Estimated by a model fitted to DFT

crystal  functional  interfacial work of separation [J/m^2]
tetragonal Ta₂Si(101) with a L10 MnPt(001) overlayer  estimated r2SCAN+rVV10  4.03
tetragonal VNi₃(001) with a β′-NbRu(110) overlayer  estimated r2SCAN+rVV10  5.18